crystal & space group & theory & predicted bandgap energy [eV] \\
\hline
Ba2Pt4InSb3 & P-4m2 & ML-r2SCAN & 0.0 \\